* ordered PbZr₀.₇₅Ti₀.₂₅O₃ [No. 107], Znᵢ center: an ML model of the study of a defect (r2SCAN, against HSE06's band edges, with one trapped carrier's self-interaction removed) (remark: further charges may be stable) mid-gap defect formation energy in the most favourable chemical-potential limit 1.22 eV
* Ba₃OsO₇(310) surface [No. 127]: ML-r2SCAN ionisation energy 4.66 eV
* Sr₂CuAu₃Ge₄ [No. 15]: ML-r2SCAN plasma energy 4.73 eV
* AgIn₁₁O₁₇ [No. 194]: ML-r2SCAN predicted energy band gap 0.51 eV
* Mg2Y3PtSi4 [P-4m2]: ML-r2SCAN predicted energy band gap 0.00 eV
* MnAlSi [No. 22]: ML-r2SCAN r2SCAN high-frequency relative permittivity 24.4
* NaSCN·2H₂O [No. 15]: ML-HSE06 predicted energy band gap 5.55 eV
* zircon-type YVO₄(110) with a Na(110) overlayer: ML-r2SCAN+rVV10 with HSE06 band edges n-type Schottky barrier height 0.13 eV
* (Al₀.₅₉Ga₀.₂₄B₀.₁₇)₂O₃ glass: ML-r2SCAN (remark: a learned potential made the glass) static k value 8.4
* SrCaMnWO₆ [No. 216]: ML-HSE06 static dielectric constant ε_0 43.4
* Ca4Bi2O [I4/mmm], neutral Bi vacancy, Bi-rich: ML-r2SCAN+rVV10 defect formation energy 4.03 eV
* Hf₂TaOs [No. 225]: ML-r2SCAN plasma energy 6.15 eV
* NiIn(112̄0) surface [No. 194]: an ML model of the study of adsorption in HSE06 (starting from r2SCAN's structures) E_ads(O) from HSE06 0.62 eV
* Ge-Te-Ag-Sn glass (22 at.% Te, 11 at.% Ag and 8 at.% Sn, balance Ge): ML-r2SCAN+rVV10 (remark: a learned potential made the glass) energy of formation from the elements 0.13 eV per atom
* Tm3Bi5O12 [Pmna], interstitial Tm: ML-HSE06 (remark: further charges may be stable; 4f levels left out) transition level ε(+/0) measured from the VBM 2.79 eV
* Sr₃GeO [No. 221], vacancy-mediated oxygen self-diffusion, ion charge: -2, path: the easiest: ML-r2SCAN on a learned potential's paths activation energy for migration 3.67 eV
* Ga2GeO5 [Pbcm]: ML-r2SCAN predicted energy band gap 3.19 eV
* a-Ge₀.₉B₀.₁O₁.₉₅/4H-SiC interface: ML-r2SCAN with hybrid band edges (remark: a learned potential made the glass; this method failed a lab check) conduction band offset (barrier for electrons) 0.29 eV
* Na3Li3Fe4O9 [P2/m]: ML-HSE06 optical permittivity ε_opt 3.94
* monoclinic Bi₂Se₃O₁₀(100)/cubic Li₂Te(111) stack: ML-r2SCAN+rVV10 (remark: this method failed a lab check) ideal work of separation 0.47 J m-2
* WAuGeIr [I-4m2]: ML-r2SCAN predicted energy band gap 0.00 eV
* Ba2MgBi2 [Cmc21], Ga on Bi's site, in the growth that favours it most: ML-r2SCAN+rVV10 with HSE06 band edges (remark: further charges may be stable) formation energy ΔE_f with the Fermi level at the center of the bandgap 1.26 eV
* ScAsP₂(011̄8) surface [No. 166]: ML-r2SCAN E_vac − E_F 4.66 eV
* GeV₄Se₄S₄(0001) surface [No. 162]: ML-RPBE adsorption energy of OH calculated with the RPBE functional 0.36 eV